Surrogate-model predictions

Crystal & Symmetry & System & Functional & Result \\
\hline
Ge & Fd-3m & Mg migration by the vacancy mechanism, diamond-cubic, on Ge's site, paired with a vacancy of Ge, charge +2 & ML-predicted r²SCAN & migration barrier 1.22 eV \\
rutile GeO2 & - & Ni_i–Ga_O center & ML-predicted HSE06 & binding energy (positive if they attract) (Fermi level at mid-gap) 0.89 eV \\